These calculated values have been blurred a little, so none is exact.

We consider a gallium–nitrogen defect pair (Ga_Zn–N_O) in InGaZnO4 (P2/m, #10, compositionally ordered alloy), for which the approximate DFT-r2SCAN ΔE relative to the closest pair (lowest found, q = 0, d = 5.02 Å) is about 0.47 eV.
The approximate r2SCAN+rVV10 with HSE06 band edges prediction for the valence band offset (HfSe2 relative to PdS2) of PdS2 on HfSe2 (remark: this method failed a lab check: barrier for holes) is about 0.2 eV.
Turning to N on O's site next to Sc on Hf's site in HfO2 (Pca21), the approximate DFT-r2SCAN ΔE relative to the closest pair (lowest found, q = -2, d = 4.16 Å) amounts to about 0.04 eV.
Evaluating the electron barrier height shift for Ga substituting for Si in plane 3 (site 1, 4 Si neighbors) at the a-Ti0.50Si0.50/Si interface, sample 17 with approximate r2SCAN (VASP, relaxed) gives 0.44 eV.
The entry for a Mo2C/GaAs (100) Schottky contact (remark: this method failed a lab check: a barrier's change between two contacts on one III–V crystal; this method failed a lab check: a barrier's change between two nitrides or other such compounds on Si or Ge) records the approximate r2SCAN with HSE06 band edges Schottky barrier to the conduction band as 0.44 eV.
For the E_mig for 3D diffusion for Cl_i diffusion in ZnSe (-1 charge state), the approximate DFT-r2SCAN value is about 0.5 eV.
Next is In on Hf's site next to Sn on Hf's site in monoclinic HfO2 (P21/c), where approximate DFT-r2SCAN puts the association energy for In_Hf^{-1} + Sn_Hf^{-2} ⇌ (In_Hf-Sn_Hf)^{-3} (positive if bound) at 0.3 eV.
The value we adopt for the approximate DFT-HSE06 association energy for neutral pair from neutral constituents (positive if bound) of a gallium–nitrogen defect pair (Ga_Ge–N_Ge) in Ge is 1.44 eV.
The table lists the approximate DFT-HSE06 association energy for Bi_Ge^{+1} + Bi_Ge^{+1} ⇌ (Bi_Ge-Bi_Ge)^{+2} (positive if bound) for a bismuth–bismuth defect pair (Bi_Ge–Bi_Ge) in Ge as -0.6 eV.
Method: approximate DFT-r2SCAN; property: migration barrier height along [1 0 1]; structure: Pt_i diffusion in ZrO2 (P21/c, #14, monoclinic, +2 charge state); value: 3.86 eV.
Within approximate DFT-r2SCAN, the valence band offset (Ge relative to Si) for the Ge-on-Si(111) heterointerface comes to 0.6 eV.
Result for 1L-GeH/1L-BiTeBr (remark: unreliable, as it has next to no gap; this method failed a lab check: barrier for holes), approximate r2SCAN+rVV10 with HSE06 band edges level, valence band offset (BiTeBr relative to GeH): -1.8 eV.
